Output of a DFT surrogate

According to ML-DFT-r2SCAN, Sn2IrBa (Cmcm) has a room-temperature resistivity of 35.7 uOhm cm.
At the ML-r2SCAN+rVV10 with HSE06 band edges level, the LiRhO2(0001) [R-3m]/NaInS2(10-11) [R-3m] heterointerface shows a valence band discontinuity ΔE_v (positive if higher in LiRhO2) of 0.83 eV.